Estimates from a network trained on simulations for materials that may not exist.

ML-r2SCAN with hybrid band edges run on amorphous Ti0.8Si0.2O2 on InSb (remark: a learned potential made the glass; this method failed a lab check) finished: conduction band step from the semiconductor to the insulator = 2.0 eV
ML-r2SCAN with hybrid band edges run on amorphous Zr0.7Sn0.3O1.71N0.19 on top of 4H-SiC (remark: a learned potential made the glass; this method failed a lab check) finished: conduction band step from the semiconductor to the insulator = -0.4 eV
ML-r2SCAN with hybrid band edges run on amorphous Ta0.9Pr0.1O2.4 on monolayer MoS2 (remark: a learned potential made the glass; this method failed a lab check; 4f levels left out) finished: conduction band step from the semiconductor to the insulator = 1.3 eV
ML-r2SCAN with hybrid band edges run on amorphous SnO2 on top of SiGe (remark: a learned potential made the glass; this method failed a lab check) finished: conduction band step from the semiconductor to the insulator = -1.3 eV